Machine-learning estimates for real and hypothetical materials:

ML-r2SCAN gives the orthorhombic RbNH₂SO₃ (100) surface (Pbcm, no. 57) a filled surface states above valence top of 0.36 eV. ML-HSE06 gives rhombohedral Mg₃In₂Te₆ (R3, no. 146) a birefringence of 0.03.